A fitted model's guesses for real and hypothetical materials (not first-principles results):

| Compound | Method | Remark | Electron barrier [eV] |
|---|---|---|---|
| amorphous Ti0.8Ga0.2O1.9/ML WS2 interface | ML-r2SCAN with hybrid band edges | a learned potential made the glass; this method failed a lab check | 0.2 |
| amorphous Ca0.6Si0.4O1.4/4H-SiC interface | ML-r2SCAN with hybrid band edges | a learned potential made the glass; this method failed a lab check | 1.0 |
| amorphous Y0.7Sc0.3O1.09N0.27 on 4H-SiC | ML-r2SCAN with hybrid band edges | a learned potential made the glass; this method failed a lab check | 0.0 |
| amorphous Zr0.8Si0.2O2/GaAs interface | ML-r2SCAN with hybrid band edges | a learned potential made the glass; this method failed a lab check | 1.8 |
| amorphous Y0.8Zr0.2Si1.6 on InGaAs2 | ML-r2SCAN with hybrid band edges | a learned potential made the glass; this method failed a lab check | 1.7 |
| amorphous SmNbO4 on GaN | ML-r2SCAN with hybrid band edges | a learned potential made the glass; this method failed a lab check; 4f levels left out | 1.2 |
| amorphous Be0.9Ta0.1O0.7N0.3/InGaAs2 interface | ML-r2SCAN with hybrid band edges | a learned potential made the glass; this method failed a lab check | 3.0 |
| amorphous Ga0.9Si0.1O1.13N0.28/GaN interface | ML-r2SCAN with hybrid band edges | a learned potential made the glass; this method failed a lab check | 0.5 |
| amorphous Si0.6Sc0.4N1.2 on 4H-SiC | ML-r2SCAN with hybrid band edges | a learned potential made the glass; this method failed a lab check | 0.7 |
| amorphous B0.8Al0.2O1.5 on 4H-SiC | ML-r2SCAN with hybrid band edges | a learned potential made the glass; this method failed a lab check | 3.0 |
| amorphous BeSiO3/GaN interface | ML-r2SCAN with hybrid band edges | a learned potential made the glass; this method failed a lab check | 4.0 |
| amorphous Sc0.6Zr0.4O1.7/Ge interface | ML-r2SCAN with hybrid band edges | a learned potential made the glass; this method failed a lab check | 2.5 |
| amorphous Al0.7Ga0.3O1.5/ML MoS2 interface | ML-r2SCAN with hybrid band edges | a learned potential made the glass; this method failed a lab check | 1.4 |
| amorphous Ta2O5/ML MoS2 interface | ML-r2SCAN with hybrid band edges | a learned potential made the glass; this method failed a lab check | 1.1 |
| amorphous Nb0.7Ba0.3O2.05/ML MoS2 interface | ML-r2SCAN with hybrid band edges | a learned potential made the glass; this method failed a lab check | 1.7 |
| amorphous GeO2/InGaAs2 interface | ML-r2SCAN with hybrid band edges, after melting in r2SCAN | this method failed a lab check | 1.7 |
| amorphous Sc0.8Si0.2O1.6/ML MoS2 interface | ML-r2SCAN with hybrid band edges | a learned potential made the glass; this method failed a lab check | 2.8 |
| amorphous Ce0.6Zr0.4O2 on GaN | ML-r2SCAN with hybrid band edges | a learned potential made the glass; this method failed a lab check | 0.7 |
| amorphous ErLaO3 on 4H-SiC | ML-r2SCAN with hybrid band edges | a learned potential made the glass; this method failed a lab check; 4f levels left out | 0.0 |
| amorphous Ho0.7Ta0.3O2/ML MoTe2 interface | ML-r2SCAN with hybrid band edges | a learned potential made the glass; this method failed a lab check; 4f levels left out | 2.1 |
| amorphous Hf0.5B0.5O1.5N0.17 on 4H-SiC | ML-r2SCAN with hybrid band edges | a learned potential made the glass; this method failed a lab check | 1.4 |
| amorphous Si0.7Zr0.3Se1.45N0.36/ML WSe2 interface | ML-r2SCAN with hybrid band edges | a learned potential made the glass; this method failed a lab check | 0.7 |
| amorphous Ga0.8Nb0.2Te1.7 on GaN | ML-r2SCAN with hybrid band edges | a learned potential made the glass; this method failed a lab check | 0.9 |
| amorphous Y0.6Ga0.4O1.5 on monolayer WS2 | ML-r2SCAN with hybrid band edges | a learned potential made the glass; this method failed a lab check | 2.1 |